Learned estimates of DFT results for possibly hypothetical materials (not first-principles results)

Crystal; Symmetry; Case; Functional; Remark; Result
tetragonal CuPd₂Si; #123; -; ML-DFT (r2SCAN); -; C_abs/V of a small sphere in water (400–700 nm) 21.8 μm²/μm³
tetragonal SnAu₂Zn₂; #127; -; ML-DFT (r2SCAN); -; resistivity scaling figure of merit ρλ for the best axis 10.1 ×10⁻¹⁶ Ω m²
Zr7Ta24FeB32; Pm-3m; -; ML-DFT (r2SCAN); -; reflectance at 633 nm 51.2 %
monoclinic GdLuBRh₂N; #12; -; ML-DFT (r2SCAN); -; imaginary part of the interband dielectric function at 1 eV 22.6
orthorhombic PdNi₂CoV₂O₉; #36; -; ML-r²SCAN+U and HSE06; -; normal-incidence reflectivity from ε∞ 0.156
MgTl2SnSb4; I-42m; -; ML-HSEsol; -; net magnetic moment μ 0.000 μB per atom
P63/mmc La(0001) on Pnma LaScO3(111); -; -; ML-r²SCAN+rVV10 with HSE06 band edges; this method failed a lab check; p-type Schottky barrier height 4.56 eV
cubic VAlBa₂O₆; #225; at a temperature of 300 K; ML-r²SCAN+U; -; isochoric volumetric heat capacity 2.79 MJ/(m³ K)